ML-r2SCAN meta-GGA predicts that the V_S^{0} defect in triclinic Ca4Cr7HfZr4AsS23 (P1, triclinic) (S-rich growth conditions) has a formation energy of 3.02 eV.

ML-r2SCAN meta-GGA predicts that cubic Ge2PtH6 (Fm-3m, cubic) has an electronic permittivity of 7.93.

ML-r2SCAN meta-GGA predicts that tetragonal MgSc4N4 (I4/mmm, tetragonal) has a bulk modulus of 167 GPa.

ML-r2SCAN meta-GGA predicts that CdTi deposited on a-HfO2 (remark: a learned potential made the glass; this method failed a lab check) has an effective work function of 3.56 eV.

ML-r2SCAN meta-GGA gives triclinic Sc3Pa2Zn3Pd24 (P-1, triclinic) a predicted band gap of 0.00 eV.

ML-r²SCAN+rVV10 gives amorphous Ti42La41Al17 oxide (remark: a learned potential made the glass) a density of 4.97 g/cm³.

ML-r2SCAN meta-GGA gives amorphous Ge27Ga16As7Se50 (remark: a learned potential made the glass) a static dielectric constant of 16.2.

ML-r²SCAN+rVV10 with HSE06 band edges predicts that the V_As defect in hexagonal Na5SnAs3 (P63/mcm, hexagonal) (remark: further charges may be stable) has a transition level above valence band (+1/0) of 0.72 eV.

ML-r2SCAN meta-GGA gives orthorhombic Pt4ZnSi (Pmc21, orthorhombic) a shear modulus of 59 GPa.

ML-r2SCAN meta-GGA gives melt-quenched amorphous HfWOxNy (Hf:W = 87:13, O:N = 85:15) (remark: a learned potential made the glass) a static dielectric constant of 19.9.

an ML model of the study of adsorption in HSE06+D4 (starting from r²SCAN's structures) gives the (011) face of orthorhombic ScAl10V3Ag4 (Immm, orthorhombic) an adsorption energy of H by HSE06+D4 of -0.73 eV.

ML-HSE06, on the structure from r²SCAN+U predicts that MgFeSi2O6 (C2/c) has an electronic permittivity of 2.91.

ML-HSE06 hybrid DFT predicts that BaSr2Lu6O12 (P-6) has a predicted band gap of 4.55 eV.

ML-r²SCAN+rVV10 with HSE06 band edges gives the tetragonal magnesium hydride (100)/orthorhombic copper selenophosphate (010) interface a valence offset (film less substrate) of -2.33 eV.

ML-r2SCAN meta-GGA gives the (310) face of tetragonal Tl2HgSiTe4 (I-42m, tetragonal) a surface energy of 0.19 J/m2.

an ML model of a dielectric-dependent hybrid with spin–orbit coupling predicts that β-Al0.75In0.5Ga0.75O3/β-Al1.5In0.5O3 on β-Al0.75In0.5Ga0.75O3(001) (remark: this method failed a lab check) has an electron barrier from the first layer into the second of 0.71 eV.

ML-r2SCAN meta-GGA predicts that monoclinic La4Al3GaSe3O9 (Pm, monoclinic) has a mean linear thermal expansion at 300 K of 9.0 ppm/K.

ML-HSE06 hybrid DFT predicts that C28H36S2 (P-1) has a predicted band gap of 3.59 eV.

ML-r2SCAN meta-GGA gives the V_In^{0} defect in orthorhombic Nb2InB3 (Cmmm, orthorhombic) (In-rich growth conditions) a formation energy of 0.17 eV.

ML-r²SCAN+rVV10 with HSE06 band edges gives the cubic YNiSb(110)/orthorhombic gadolinium orthogallate (100) interface (remark: 4f levels left out) a valence offset (film less substrate) of 4.01 eV.

ML-r²SCAN+rVV10 with HSE06 band edges gives the rock salt-structured lithium chloride (110)/silver(001) interface an electron barrier of 3.73 eV.

ML-r²SCAN+rVV10 predicts that amorphous Ge13Se66Te21 (remark: a learned potential made the glass) has a Young's modulus of 14.6 GPa.

ML-r2SCAN meta-GGA predicts that the (710) face of monoclinic ScZr5N8 (C2/m, monoclinic) has a work function of 4.75 eV.

ML-r²SCAN, quasi-harmonic to first order gives trigonal LiCuAl (P3m1, trigonal) a mean linear thermal expansion at 300 K by r2SCAN of 20.6 10⁻⁶/K.